Mg2PdF6 (P42/mnm) / ML-r2SCAN+U / bulk modulus B0: 105 GPa
Y4CuAg (P4/mmm) / ML-r2SCAN / bulk modulus B0: 56 GPa
Ag2MnGeS4 (I-4, No. 82) / ML-r2SCAN / bulk modulus B0: 61 GPa
Au2BiAs (I-42d, No. 122) / ML-r2SCAN / bulk modulus B0: 71 GPa
PrRhAu4 (Cmcm, No. 63) / ML-r2SCAN+rVV10 / bulk modulus B0: 138 GPa
KCaPS4 (P21/m) / ML-r2SCAN / bulk modulus B0: 21 GPa
Pt2Zr5S4 (Pmmm, No. 47) / ML-LDA / bulk modulus B0: 140 GPa
RbBaZnClO6 (F-43m, No. 216) / ML-r2SCAN / bulk modulus B0: 105 GPa